# Properties predicted by machine learning (not calculations)

1. V₂NiZn (P4/mmm): ML-r2SCAN resistivity–mean free path product along the best axis 8.7 ×10⁻¹⁶ Ω m²
2. Ti₂AuGa (P4/mmm): ML-r2SCAN resistivity–mean free path product along the best axis 10.4 ×10⁻¹⁶ Ω m²
3. Ho₃ReSc₇ (Cmcm): ML-r2SCAN resistivity–mean free path product along the best axis 27.5 ×10⁻¹⁶ Ω m²
4. MnPd₆Ga₅ (Cmmm): ML-r2SCAN resistivity–mean free path product along the best axis 9.9 ×10⁻¹⁶ Ω m²